The numbers that follow are not calculations or measurements: all are machine-learned estimates of what the specified method would give. Some random noise has been added.

For Pb(001) bonded to NiSi(011) (MnP structure) with S impurities at 4.0e14 cm⁻² in between (remark: not checked against measurements), the relaxed interfacial work of separation expected from estimated r2SCAN is 0.7 J/m2.
The table lists the estimated r2SCAN work of separation (relaxed separated slabs minus the joined interface, per unit area, with the impurity on its preferred side) for paratellurite-type TeO2(101) coated with Cu(111), with 0.56 ML of Mn at the boundary (remark: not checked against measurements) as 1.5 J/m2.
We consider the interface between Sb(0001) and Pd2Si(11-21) (Fe2P structure) containing an amount of F equivalent to 1.43 ML (remark: this method has passed no lab check, and failed one on pairs that react), for which the estimated r2SCAN+rVV10 relaxed separation work (lower of the values for leaving the impurity on the film or on the substrate) is 0.3 J/m2.
If you need the separation energy per unit area (after relaxation, impurity kept on the side that minimizes the energy) for an interface holding N at a dose of 5.9e14 cm^-2 between Nb(110) and SrO-ended SrTiO3(001) (cubic perovskite structure) (remark: not checked against measurements), estimated r2SCAN gives about 1.27 J/m².
This section concerns the interface between Pb(001) and WO2(111) (tugarinovite structure) containing S at 2.7 atoms per nm² (remark: not checked against measurements), whose film-substrate work of separation (including relaxation, with the impurity remaining on the surface where it is more stable) in estimated r2SCAN is about 0.74 J/m².
System: an overlayer of Pd(111) on BeAl2O4(100) (olivine structure) with S impurities at 1.1e15 cm⁻² at the buried interface (remark: not checked against measurements); functional: estimated r2SCAN; relaxed work of separation (impurity left on the energetically preferred surface): 0.5 J/m².
Estimated r2SCAN | the interface between TiN(001) and Mo2C(111) (ζ-Fe2N structure) containing Si at 11.6 atoms per nm² (remark: not checked against measurements) | work of separation after relaxation | 0.8 J/m²
With the estimated r2SCAN functional, the relaxed interfacial work of separation for RuAl(110) on rutile-type IrO2(110) with F impurities at 1.0e15 cm⁻² where the two meet (remark: not checked against measurements) works out to 1.1 J/m2.
The short answer is that the estimated r2SCAN+rVV10 separation energy per unit area (after relaxation, impurity kept on the side that minimizes the energy) for Cd(0001) deposited over 7.8e14 atoms/cm² of F on SnO(001) (litharge structure) (remark: this method failed a lab check: a work of adhesion's change between two substrates) is 0.67 J/m2.
For Sn(100) on ε-TaN-type TaN(11-20) with 1.3e15 S atoms per square centimetre between them (remark: this method has passed no lab check, and failed one on pairs that react), we find the estimated r2SCAN+rVV10 relaxed work of separation (cost per unit area of detaching the film, with the impurity on the more favourable face) to be 0.40 J/m².
